HfIr₃(110) [Pm-3m] on top of Bi₂O₂Se(103) [I4/mmm] | ML-r2SCAN+rVV10 | interface dipole Δ: 0.25 eV
AlTaO₄(010) [Pbcn] on top of PbTiO₃(110) [Pm-3m] | ML-r2SCAN+rVV10 | interface dipole Δ: 0.92 eV
Fm-3m Au(111) on F-43m BAs(111)A, fit 2 | ML-r2SCAN+rVV10 | interface dipole Δ: 0.46 eV
GaPO₄(0001) [P3₁21] on top of BaO(100) [Fm-3m] | ML-r2SCAN+rVV10 | interface dipole Δ: 3.39 eV
I4/mmm TiH2(101) on P42/mnm SnO2(110) | ML-r2SCAN+rVV10 | interface dipole Δ: -1.75 eV
ScBO₃(10-14) [R-3c] on top of ZnIn₂Se₄(100) [I-4] | ML-r2SCAN+rVV10 | interface dipole Δ: -0.20 eV
Sc₂O₂S(0001) [P6₃/mmc] on top of SiO₂(101) [I-42d] | ML-r2SCAN+rVV10 | interface dipole Δ: -3.39 eV
Fd-3m ZnFe2O4(100) on Cmcm Ta3N5(001) | ML-r2SCAN+rVV10 | interface dipole Δ: 1.53 eV
MgNb₂O₆(100) [Pbcn] on top of HfO₂(001) [P4₂/nmc], lattice match 2 | ML-r2SCAN+rVV10 | interface dipole Δ: -1.91 eV
AgAlS₂(101) [I-42d] on top of Bi₂Se₃O₁₀(110) [C2/c] | ML-r2SCAN+rVV10 | interface dipole Δ: 0.94 eV
BeSe(110) [F-43m] on top of KLaTe₂(10-14) [R-3m] | ML-r2SCAN+rVV10 | interface dipole Δ: 0.73 eV
Ta(100) [Im-3m] on top of CsF(100) [Fm-3m] | ML-r2SCAN+rVV10 | interface dipole Δ: 3.76 eV
La₂SiO₅(010) [P2₁/c] on top of Ca₂Sn(100) [Pnma] | ML-r2SCAN+rVV10 | interface dipole Δ: -0.52 eV
P-3m1 MgBr2(0001) on P3121 Se(10-10) | ML-r2SCAN+rVV10 | interface dipole Δ: -0.06 eV
MgF₂(110) [P4₂/mnm] on top of MgI₂(0001) [P-3m1] | ML-r2SCAN+rVV10 | interface dipole Δ: 0.11 eV
Cu₂O(111) [Pn-3m] on top of As₂S₃(010) [P2₁/c] | ML-r2SCAN+rVV10 | interface dipole Δ: 0.30 eV
MoP(10-10) [P-6m2] on top of ZnTe(110) [F-43m] | ML-r2SCAN+rVV10 | interface dipole Δ: 1.00 eV
R-3m CuInO2(01-12) on R-3m Bi2Te3(0001) | ML-r2SCAN+rVV10 | interface dipole Δ: 0.26 eV
RbCl(100) [Fm-3m] on top of HfS₂(0001) [P-3m1] | ML-r2SCAN+rVV10 | interface dipole Δ: -0.13 eV
Rb₂Te(110) [Fm-3m] on top of ZrS₃(001) [P2₁/m] | ML-r2SCAN+rVV10 | interface dipole Δ: -1.02 eV
ThTe(110) [Pm-3m] on top of BaB₂Se₆(001) [Cmce] | ML-r2SCAN+rVV10 | interface dipole Δ: -1.67 eV
Pm-3m RbMnF3(100) on P63/mmc MoS2(0001) | ML-r2SCAN+rVV10 | interface dipole Δ: -0.06 eV
F-43m CdS(100) on P4/nmm SnO(001) | ML-r2SCAN+rVV10 | interface dipole Δ: 0.86 eV
TiSe₂(0001) [P-3m1] on top of BAs(110) [F-43m], lattice match 3 | ML-r2SCAN+rVV10 | interface dipole Δ: 0.55 eV
Sr₃BiN(100) [Pm-3m] on top of BaTiO₃(210) [P4mm] | ML-r2SCAN+rVV10 | interface dipole Δ: -1.24 eV
RbDyO₂(10-11) [R-3m] on top of SiGe(110) [F-43m] | ML-r2SCAN+rVV10 | interface dipole Δ: -3.92 eV
NdCd(100) [Pm-3m] on top of BN(110) [F-43m] | ML-r2SCAN+rVV10 | interface dipole Δ: -1.76 eV
YRh₂(111) [Fd-3m] on top of MgGeAs₂(100) [I-42d] | ML-r2SCAN+rVV10 | interface dipole Δ: -1.03 eV
Co₂FeAl(110) [Fm-3m] on top of KNbO₃(010) [Amm2] | ML-r2SCAN+rVV10 | interface dipole Δ: 0.73 eV
Ag₃AsS₃(11-20) [R3c] on top of SrO(100) [Fm-3m] | ML-r2SCAN+rVV10 | interface dipole Δ: 1.91 eV
P63/mmc WSe2(0001) on 4H SiC(11-20) | ML-r2SCAN+rVV10 | interface dipole Δ: -0.48 eV
CuTe(001) [Pmmn] on top of Ba₅Nb₄O₁₅(0001) [P-3m1] | ML-r2SCAN+rVV10 | interface dipole Δ: 0.39 eV